compound, space group, case, theory, remark, result
"Ca2SnO4(010) grown on NaInSe2(10-11), fit 2", -, -, ML-r²SCAN+rVV10 with HSE06 band edges, -, valence band lineup (Ca2SnO4 measured from NaInSe2) -1.39 eV
monoclinic Na2Ba6Te2O13, Cc, at 300 K, ML-r2SCAN meta-GGA, -, isotopically pure lattice thermal conductivity 1.08 W/m·K
tetragonal Ti7Hf3S4O7, I41/amd, -, ML-r2SCAN meta-GGA, -, elastic shear modulus 79 GPa
Ir(111) bonded to Nb-terminated NbB2(0001) (aluminium diboride type), -, -, ML-r²SCAN+rVV10, this method failed a lab check, interface separation energy 6.33 J/m²
orthorhombic K3TlGe6Te2Au3Se6, Cmmm, -, ML-HSE06 hybrid DFT, -, predicted bandgap energy 0.00 eV
monoclinic Nb4Lu3Li6S2O21, P2/m, -, ML-r2SCAN meta-GGA, -, ΔE_f -2.73 eV/atom
tetragonal Cr2GdSm3O12, I41/acd, -, ML-r2SCAN meta-GGA, without LO-TO splitting, highest phonon wavenumber at q = 0 (without LO–TO splitting) 928 1/cm
orthorhombic FeNbO4 (iron(III) niobate), Cmcm, (011) facet, ML-r²SCAN+U, -, ionization potential (IP) 7.57 eV
Ti2TaPt5, Ibam, -, ML-r2SCAN meta-GGA, -, ħω_p 3.00 eV
TaTe2(20-1)/P2Te3(100) (C2/m) stack, -, -, ML-r²SCAN+rVV10 with HSE06 band edges, this method failed a lab check, n-SBH 0.54 eV
monoclinic HfBa2Se4(11-1) slab, P21, -, ML-r²SCAN+rVV10, -, specific surface energy 0.47 J/m²
Lu2MgPtO6, P21/c, (001) surface, ML-r2SCAN meta-GGA, -, specific surface energy 1.96 J/m²
Fe(H2VO2)3, R-3, -, ML-r²SCAN+rVV10, -, predicted bandgap energy 0.45 eV
trigonal Ga3PtTi3, P-31m, -, ML-r2SCAN meta-GGA, -, predicted bandgap energy 0.00 eV
rhombohedral Nb4SrRb2O12, R-3, -, ML-r²SCAN+rVV10, -, elastic shear modulus 37.0 GPa
cubic NbTmBa2O6, Fm-3m, "V_Ba migration, ion charge: 2, path: the easiest", ML-HSE06 on a learned potential's paths, -, E_mig 3.96 eV
hexagonal Ni3Mo2P, P63/mmc, -, ML-HSE06 hybrid DFT, -, predicted bandgap energy 0.00 eV
rhombohedral PdMo6Y4NaS11(10-11) slab, R-3, -, ML-RPBE, -, E_ad of N using RPBE 0.64 eV
monoclinic AgPuO5As, C2/c, -, ML-r2SCAN meta-GGA, -, ΔE_f -1.93 eV/atom
Li(110) bonded to SiO2(111) (α-cristobalite structure), -, -, ML-r²SCAN+rVV10 with HSE06 band edges, -, n-SBH 2.58 eV
rhombohedral Co8NbY3, R3m, -, ML-r2SCAN meta-GGA, -, predicted bandgap energy 0.00 eV
GaP(110) grown on Nb2Se9(010), -, -, ML-r²SCAN+rVV10 with HSE06 band edges, -, valence band lineup (GaP measured from Nb2Se9) -0.10 eV
"Cu3Sn(100)/Cu(111), fit 4", -, -, ML-r²SCAN+rVV10, this method failed a lab check, work of separation per unit area 2.91 J/m²
orthorhombic Zn2SiOAs2, Cmc21, "neutral arsenic monovacancy, As-rich", ML-r2SCAN meta-GGA, -, formation enthalpy 2.34 eV